ML-r²SCAN+rVV10 gives melt-quenched amorphous La0.48Sr0.26Al0.26OxNy (N/(N+O) = 0.16) (remark: a learned potential made the glass) a density of 5.18 g/cm^3.
ML-DFT (r2SCAN) predicts that an amorphous SiO2/HfO2 stack with an oxide layer whose cations are 50% lithium and 50% yttrium at a combined areal density of 3.6×10¹⁴ cm⁻² (remark: a learned potential made the glass; this method failed a lab check; the HfO2 is largely crystalline) has a gate threshold voltage shift of -0.668 V.